{"formula": "non-crystalline Se-Sb-Ge (37 at.% Sb and 23 at.% Ge, balance Se)", "xc": "ML-r2SCAN", "remark": "a learned potential made the glass", "static dielectric constant": 26.9}
{"formula": "non-crystalline indium aluminum tungsten oxide (In0.67Al0.21W0.12O1.68)", "xc": "ML-r2SCAN+rVV10", "remark": "a learned potential made the glass", "formation energy [eV/atom]": -2.14}
{"formula": "TaIn4Sb3O16", "sg": "Pm, No. 6", "case": "point defect Ta_i", "xc": "ML-DD-RSH-CAM", "remark": "further charges may be stable", "transition level above valence band (0/-1) [eV]": 4.59}
{"formula": "Rb4Re2O9", "sg": "R-3m", "xc": "ML-TASK", "predicted band gap [eV]": 3.60}